These calculated values have been blurred a little, so none is exact

Crystal, Space group, Case, Theory, Remark, Result
rutile SnO2, -, Al incorporated on the Sn sublattice paired with In incorporated on the Sn sublattice, approximate hybrid DFT (HSE06), Al_Sn–In_Sn(+2) can rearrange into a lower defect; the host may rearrange around Al_Sn–In_Sn(+2), "binding energy of the complex (EF at the VBM, energy released on pairing) 0.63 eV"
β-Si3N4, -, Ge incorporated on the Si sublattice paired with a Si-on-N antisite defect, approximate hybrid DFT (HSE06), some electrons of Ge_Si–Si_N(-3) may be the host's own; Ge_Si–Si_N can rearrange into a lower defect, (-1/-3) charge transition level above the VBM 5.76 eV
bixbyite In2O3, "Ia-3, No. 206", "interstitial Mo (Mo_i) diffusion, 6+ charge state", approximate DFT (r2SCAN), "r2SCAN's barrier changed by -0.56 eV from the smaller supercell to the larger, so it may not be converged in the cell's size; In r2SCAN another form that isn't compact lies up to 0.7 eV below the one that the barrier counts from; The lowest form's or the saddle's largest moves, in the smaller cell and then in HSE06, add up to over 0.8 Å, so HSE06's value is less sure", barrier to long-range migration in three dimensions 2.26 eV
zinc-blende GaAs, F-43m, Ga on As's site next to a vacancy of As, approximate hybrid DFT (HSE06), Ga_As–v_As can rearrange into a lower defect; v_As can rearrange into a lower defect, "binding energy of the complex (EF at midgap, energy released on pairing) 1 eV"
monoclinic HfO2, P21/c, Ca on Hf's site next to W on Hf's site, approximate hybrid DFT (HSE06), the host may rearrange around Ca_Hf(0), "binding energy of the complex (neutral defects, energy released on pairing) 5.13 eV"
monoclinic ZrO2, -, Si incorporated on the Zr sublattice paired with an O interstitial, approximate hybrid DFT (HSE06), -, "binding energy of the complex (Si_Zr^{0} + O_i^{-2} → (Si_Zr–O_i)^{-2}, energy released on pairing) 0.63 eV"
MgO, -, Ga incorporated on the Mg sublattice paired with Li incorporated on the Mg sublattice, approximate hybrid DFT (HSE06), -, "binding energy of the complex (EF at the CBM, energy released on pairing) -0.09 eV"
InGaZnO4, P2/m, "Sn on Ga's site next to a vacancy of In, an ordered alloy", approximate hybrid DFT (HSE06), Sn_Ga–v_In(-1) can rearrange into a lower defect; Sn_Ga–v_In(-2) can rearrange into a lower defect; Sn_Ga–v_In can rearrange into a lower defect, (-1/-2) charge transition level below the CBM 1.25 eV
GeO2, P42/mnm, "Ta migration by the interstitial mechanism, rutile, charge +5", approximate DFT (r2SCAN), "r2SCAN's barrier changed by -0.85 eV from the smaller supercell to the larger, so it may not be converged in the cell's size; In r2SCAN a form with the displaced host atom further from the guest, or the host further rearranged, lies up to 0.8 eV below the lowest compact form", barrier to long-range migration in three dimensions 1.77 eV
GaN, -, Ca incorporated on the Ga sublattice paired with a missing Ga atom, approximate hybrid DFT (HSE06), Ca_Ga–v_Ga can rearrange into a lower defect, "binding energy of the complex (Ca_Ga^{-1} + v_Ga^{-2} → (Ca_Ga–v_Ga)^{-3}, energy released on pairing) -0.45 eV"
cubic Y2O3, -, Ca incorporated on the Y sublattice, approximate hybrid DFT (HSE06), the host may rearrange around Ca_Y(+1), (+1/0) charge transition level above the VBM 1.1 eV
4H-SiC, -, Al incorporated on the Si sublattice paired with Mg incorporated on the Si sublattice, approximate hybrid DFT (HSE06), -, (0/-1) charge transition level above the VBM 0.79 eV
cuprite Cu2O, -, N incorporated on the O sublattice paired with Zn incorporated on the Cu sublattice, approximate hybrid DFT (HSE06), -, "binding energy of the complex (neutral defects, energy released on pairing) 1.64 eV"
monoclinic Ga2O3, -, Cl incorporated on the O sublattice paired with Hf incorporated on the Ga sublattice, approximate hybrid DFT (HSE06), -, "binding energy of the complex (Cl_O^{+1} + Hf_Ga^{+1} → (Cl_O–Hf_Ga)^{+2}, energy released on pairing) -0.72 eV"
CdTe, -, Ga incorporated on the Cd sublattice paired with interstitial H, approximate hybrid DFT (HSE06), -, "binding energy of the complex (neutral defects, energy released on pairing) 1.41 eV"
hexagonal La2O3, "P-3m1, No. 164", "v_O-mediated Cl_O diffusion, 3+ charge state", approximate hybrid DFT (HSE06), "The guest and the vacancy have formal charges of one sign, so they may repel, and be kept together only by the definition; In r2SCAN a form with the empty site further from the guest, or the host further rearranged, lies up to 0.2 eV below the lowest compact form", migration energy barrier Em parallel to the (0 0 1) plane 0.61 eV
HfZrO4, Pc, "Mg on Hf's site next to N on O's site, an ordered alloy", approximate hybrid DFT (HSE06), -, "binding energy of the complex (Mg_Hf^{-2} + N_O^{+1} → (Mg_Hf–N_O)^{-1}, energy released on pairing) 0.32 eV"
Ge, -, substitutional Al atom paired with interstitial O, approximate hybrid DFT (HSE06), -, "binding energy of the complex (EF at the VBM, energy released on pairing) 0.86 eV"
CaF2, "Fm-3m, No. 225", missing Ca atom, approximate hybrid DFT (HSE06), -, (-1/-2) charge transition level above the VBM 1.98 eV
AlN, -, O incorporated on the N sublattice paired with O incorporated on the N sublattice, approximate hybrid DFT (HSE06), -, "binding energy of the complex (EF at midgap, energy released on pairing) -0.72 eV"
Si, -, "interstitial Ti (Ti_i) diffusion, neutral charge state, unpaired electrons: 2", approximate DFT (r2SCAN), -, barrier to long-range migration in three dimensions 1.68 eV
ZnO, -, "interstitial Br (Br_i) diffusion, 1- charge state", approximate hybrid DFT (HSE06), -, barrier to long-range migration in three dimensions 0.85 eV
InP, -, Mg incorporated on the In sublattice paired with Mg incorporated on the In sublattice, approximate hybrid DFT (HSE06), -, "binding energy of the complex (Mg_In^{-1} + Mg_In^{-1} → (Mg_In–Mg_In)^{-2}, energy released on pairing) -0.05 eV"
θ-Al2O3, C2/m, Si on Al's site next to a vacancy of O, approximate hybrid DFT (HSE06), -, "binding energy of the complex (Si_Al^{+1} + v_O^{0} → (Si_Al–v_O)^{+1}, energy released on pairing) 0.76 eV"